Estimated by a model fitted to DFT

Al2O3, interstitial Cu atom in charge state 0, θ-phase
functional: estimated r2SCAN
migration enthalpy: 0.17 eV

β-Ga2O3, P substituting Ga and migrating via a Ga vacancy, q = -1
functional: surrogate HSE06
migration barrier: 3.73 eV

YF3, +2 state of Pt interstitial, orthorhombic
functional: ML-r2SCAN
rate-limiting migration barrier: 1.94 eV

ZrO2, As_O–V_O complex [-1], monoclinic
functional: ML-r2SCAN
migration enthalpy: 2.86 eV